Machine-learning estimates, not calculations

P-6m2 LiPd(10-11) on Imma BaAg2(011) by ML-estimated r2SCAN+rVV10 -> ideal work of separation (W_sep) 1.49 J/m^2
W₂C (111) on top of NbRu (101) by ML-estimated r2SCAN+rVV10 -> ideal work of separation (W_sep) 4.79 J/m^2
Pm-3m ScPt3(110) on Ccce AuSn4(110) by ML-estimated r2SCAN+rVV10 -> ideal work of separation (W_sep) 3.11 J/m^2
Ir (100) on top of AlInAs₂ (100) [zincblende (110)] by ML-estimated r2SCAN+rVV10 (remark: this method failed a lab check: work of separation) -> ideal work of separation (W_sep) 3.58 J/m^2